MgIn2O2S2 [Pm]
functional: ML-r²SCAN
minimum lattice thermal conductivity: 0.776 W/(m K)

InHfO₄ [P2₁/c, monoclinic]
functional: ML-r2SCAN+U
predicted least direct gap: 2.54 eV

NaPd₂In₃ [P6/mmm, hexagonal]
functional: ML-r2SCAN+rVV10
Young's modulus: 72 GPa

Ba2ScWO6 [R-3]
functional: ML-r2SCAN+U and HSE06
refractive index: 2.29

La3Y20TiIr3Rh [P4mm]
functional: ML-r²SCAN
widest phonon gap: 3 cm-1

MnVO₄ [P4/mbm, tetragonal]
functional: ML-r2SCAN+U+rVV10 shifted to the HSE06 gap
refractive index at long wavelengths: 2.55

Mn₂Nb₅Pd [Amm2, orthorhombic]
functional: ML-r²SCAN
elastic constant (C12): 108 GPa

ZrSn₂S₆ [R3, rhombohedral]
functional: ML-HSE06
predicted least direct gap: 1.95 eV